{"formula": "BaGaWO5", "sg": "C2/c", "xc": "ML-r2SCAN+U", "remark": "without LO-TO splitting", "highest-frequency Γ mode without LO–TO splitting [cm⁻¹]": 841}
{"formula": "OsAlO4", "sg": "No. 109", "xc": "ML-r2SCAN+U", "remark": "without LO-TO splitting", "highest-frequency Γ mode without LO–TO splitting [cm⁻¹]": 836}
{"formula": "AlCd2AgS4", "sg": "No. 121", "xc": "ML-r2SCAN+rVV10", "remark": "without LO-TO splitting", "highest-frequency Γ mode without LO–TO splitting [cm⁻¹]": 430}
{"formula": "V2Ge2O9", "sg": "No. 43", "xc": "ML-HSE06", "remark": "without LO-TO splitting", "highest-frequency Γ mode without LO–TO splitting [cm⁻¹]": 1100}
{"formula": "Mn3ScO6", "sg": "Ibca", "xc": "ML-r2SCAN", "remark": "without LO-TO splitting", "highest-frequency Γ mode without LO–TO splitting [cm⁻¹]": 682}
{"formula": "ThLuBa2O6", "sg": "No. 14", "xc": "ML-r2SCAN", "remark": "without LO-TO splitting", "highest-frequency Γ mode without LO–TO splitting [cm⁻¹]": 712}
{"formula": "Sb4S3Se3", "sg": "No. 8", "xc": "ML-r2SCAN+rVV10", "remark": "without LO-TO splitting", "highest-frequency Γ mode without LO–TO splitting [cm⁻¹]": 294}
{"formula": "Nb5Ba8RbO21", "sg": "No. 176", "xc": "ML-r2SCAN", "remark": "without LO-TO splitting", "highest-frequency Γ mode without LO–TO splitting [cm⁻¹]": 821}
{"formula": "ScNi2SbO6", "sg": "No. 146", "xc": "ML-r2SCAN+U", "remark": "without LO-TO splitting", "highest-frequency Γ mode without LO–TO splitting [cm⁻¹]": 700}
{"formula": "TaFe3O7", "sg": "No. 12", "xc": "ML-HSE06", "remark": "without LO-TO splitting", "highest-frequency Γ mode without LO–TO splitting [cm⁻¹]": 875}
{"formula": "ZnCdCs2F6", "sg": "No. 225", "xc": "ML-r2SCAN", "remark": "without LO-TO splitting", "highest-frequency Γ mode without LO–TO splitting [cm⁻¹]": 462}
{"formula": "Re3TlNa6I21", "sg": "No. 11", "xc": "ML-r2SCAN+rVV10", "remark": "without LO-TO splitting", "highest-frequency Γ mode without LO–TO splitting [cm⁻¹]": 207}
{"formula": "Mn7OF18", "sg": "No. 2", "xc": "ML-r2SCAN+U", "remark": "without LO-TO splitting", "highest-frequency Γ mode without LO–TO splitting [cm⁻¹]": 661}
{"formula": "NaLaNiWO6", "sg": "P21/m", "xc": "ML-r2SCAN+U", "remark": "without LO-TO splitting", "highest-frequency Γ mode without LO–TO splitting [cm⁻¹]": 855}
{"formula": "Al5SbTe2", "sg": "No. 119", "xc": "ML-r2SCAN+rVV10", "remark": "without LO-TO splitting", "highest-frequency Γ mode without LO–TO splitting [cm⁻¹]": 397}
{"formula": "Sn3Zn2Se2S3", "sg": "No. 13", "xc": "ML-r2SCAN+rVV10", "remark": "without LO-TO splitting", "highest-frequency Γ mode without LO–TO splitting [cm⁻¹]": 296}